Output of a DFT surrogate for materials that may not exist (not first-principles results)

Calculations on amorphous Fe49Ti39Bi12 oxide with ML-r²SCAN+rVV10 (remark: a learned potential made the glass) yield an elastic modulus of 98 GPa. Calculations on amorphous 47Al$_{2}$O$_{3}$·27Ta$_{2}$O$_{5}$·26Y$_{2}$O$_{3}$ with ML-r²SCAN+rVV10 (remark: a learned potential made the glass) yield an elastic modulus of 121 GPa. With ML-r²SCAN+rVV10, we obtain for amorphous As53Te28Se19 (remark: a learned potential made the glass) an elastic modulus of 19 GPa. With ML-r²SCAN+rVV10, we obtain for amorphous Au$_{56}$Zr$_{38}$C$_{6}$ (density 1.925 g/cm³) (remark: a learned potential made the glass) an elastic modulus of 89 GPa. With ML-r²SCAN+rVV10, we obtain for amorphous 75SiO$_{2}$·25Nb$_{2}$O$_{5}$ (remark: a learned potential made the glass) an elastic modulus of 58 GPa. With ML-r²SCAN, we obtain for amorphous Mg$_{55}$Ca$_{23}$Zr$_{22}$ (remark: a learned potential made the glass; the modulus is about 15% above a fully relaxed glass's) an elastic modulus of 36 GPa. With ML-r²SCAN+rVV10, we obtain for amorphous Si$_{77}$C$_{16}$H$_{7}$ (density 2.222 g/cm³) (remark: a learned potential made the glass) an elastic modulus of 115 GPa. Calculations on amorphous Ga$_{84}$Ta$_{4}$N$_{8}$O$_{4}$ (density 2.529 g/cm³) with ML-r²SCAN+rVV10 (remark: a learned potential made the glass) yield an elastic modulus of 108 GPa. Calculations on amorphous 65ZnO·35ZrO$_{2}$ with ML-r²SCAN+rVV10 (remark: a learned potential made the glass) yield an elastic modulus of 107 GPa. Calculations on amorphous Hf68La17Ba8Si7 oxynitride with 14% N with ML-r²SCAN+rVV10 (remark: a learned potential made the glass) yield an elastic modulus of 114 GPa. With ML-r²SCAN+rVV10, we obtain for amorphous Ta51Hf27Ti22 oxide (remark: a learned potential made the glass) an elastic modulus of 108 GPa. Calculations on amorphous Al$_{62}$B$_{38}$ (density 2.565 g/cm³) with ML-r²SCAN+rVV10 (remark: a learned potential made the glass) yield an elastic modulus of 173 GPa.